monoclinic K2PuF7 (space group C2/c, No. 15)
functional: ML-DFT-r2SCAN
electron density-of-states effective mass: 20.0 m₀